Estimated by a model fitted to DFT

We ran ML-estimated HSE06 on B on Si's site next to interstitial Ni in 4H-SiC and found that its pair binding energy at total charge -1 is 0.74 eV. We ran ML-predicted HSE06 on the P_Si-Si_i complex in diamond cubic Si and found that its binding energy associated with P_Si(+1) + Si_i(-1) + e⁻ → P_Si–Si_i(-1) is 1.51 eV. We ran estimated HSE06 on a complex of Cl replacing a P atom and Se replacing a P atom in zinc-blende InP (F-43m) (remark: shallow levels aren't counted) and found that its thermodynamic +3/+1 level above the valence band is 0.8 eV. We ran ML-HSE06 on a complex of fluorine at an oxygen site and substitutional titanium on the aluminum sublattice in theta-Al2O3 and found that its pair binding energy at total charge -2 is 0.59 eV. When Si on the Hf site next to interstitial Co in monoclinic HfO2 (P21/c) is calculated with ML-HSE06 (remark: shallow levels aren't counted), the +1/0 level, VBM-referenced is 3.96 eV. When the Si_Y-N_i complex in bixbyite Y2O3 is calculated with ML-HSE06 (remark: shallow levels aren't counted), the +3/+2 charge-state transition energy above the VBM is 1.61 eV. We ran surrogate HSE06 on a nearest-neighbor pair of a nickel atom at an interstitial site and a fluorine interstitial in C-type Sc2O3 and found that its complex binding energy for total charge +3 is 0.33 eV. When a barium atom occupying a gallium site paired with fluorine replacing an oxygen atom in β-Ga2O3 is calculated with surrogate HSE06, the binding energy (positive if they attract) (Ba_Ga(0) + F_O(+1) → Ba_Ga–F_O(+1)) is 0.74 eV. We ran estimated HSE06 on a complex of the Sr-on-Al substitution and the Lu-on-Al substitution at nearest-neighbour separation in wurtzite AlN (remark: shallow levels aren't counted) and found that its transition level below conduction band (0/-1) is 4.33 eV. We ran surrogate HSE06 on Al on the In site paired with Mn substituting for Ga in InGaZnO4 (P2/m) (an ordered alloy) and found that its binding energy of the 0 complex is 0.07 eV. When B on Zr's site next to C on O's site in monoclinic ZrO2 (P21/c) is calculated with ML-predicted HSE06, the binding energy of the complex formed via B_Zr(-1) + C_O(+2) → B_Zr–C_O(+1) is 3.54 eV. When a complex of a Cd atom occupying a Zr site and substitutional La on the Zr sublattice in HfZrO4 (Pc) (an ordered alloy) is calculated with ML-estimated HSE06 (remark: shallow levels aren't counted), the charge transition level (+2/+1) below the conduction band minimum is 5.29 eV. When a P atom occupying a Si site paired with an extra, interstitial C atom in zircon-type ZrSiO4 is calculated with surrogate HSE06, the E_B (neutral) is 2.42 eV. When N migration by the interstitial mechanism in In2O3 (Ia-3) (bixbyite, charge -1) is calculated with estimated HSE06, the energy barrier for diffusion (excluding formation) is 1.88 eV. When Mo atom at an interstitial site with charge 0 in GaN (P63mc) (wurtzite) is calculated with ML-estimated r2SCAN, the hopping barrier for long-range diffusion is 1.7 eV. When a single Be atom replacing Ga as a nearest neighbour of Nb substituting for Ga in zinc-blende GaAs is calculated with ML-predicted HSE06 (remark: shallow levels aren't counted), the 0/-1 level below the conduction band minimum is 0.37 eV. We ran ML-estimated DFT-HSE06 on C on N's site next to interstitial vanadium (V, which isn't a vacancy) in Si2N2O (Cmc21) (remark: shallow levels aren't counted) and found that its transition level above valence band (+1/0) is 3.28 eV. We ran ML-predicted HSE06 on the In_W-O_i complex in bulk 2H-WSe2 and found that its charge-conserving binding energy for In_W(0) + O_i(0) → In_W–O_i(0) is 0.29 eV. When a Si vacancy paired with interstitial Na in α-quartz SiO2 (P3221) is calculated with estimated HSE06, the energy released by the reaction v_Si(-1) + Na_i(+1) → v_Si–Na_i(0) is 2.47 eV. We ran ML-r2SCAN on Ar_int carrying total charge 0 in CdTe (zinc-blende) and found that its migration barrier is 0.84 eV. We ran estimated HSE06 on the +1 state of Co interstitial in BN (F-43m) (zinc-blende) and found that its activation energy for migration is 1.25 eV. When the K_Ge-Mn_Ge complex in germanium is calculated with ML-estimated HSE06 (remark: shallow levels aren't counted), the +1/0 level relative to the VBM is 0.07 eV. We ran ML-predicted r2SCAN on vacancy-assisted Ni on Co sites (with V_Co) in hcp Co and found that its energy barrier for diffusion (excluding formation) is 0.82 eV. When Al on La's site next to Mn on La's site in A-La2O3 is calculated with surrogate HSE06, the binding energy of the -3 complex is 0.17 eV.